Machine-learning estimates (not calculations)

LaAlO3(0001) (R-3c)/ScNiBi(110) (F-43m) heterojunction
functional: ML-r²SCAN+rVV10 with HSE06 band edges
ΔE_v (LaAlO3 relative to ScNiBi): -4.60 eV

Ca2SnO4(101) (Pbam)/Ge2Sb2Te5(0001) (P-3m1) heterojunction
functional: ML-r²SCAN+rVV10 with HSE06 band edges
ΔE_v (Ca2SnO4 relative to Ge2Sb2Te5): -2.23 eV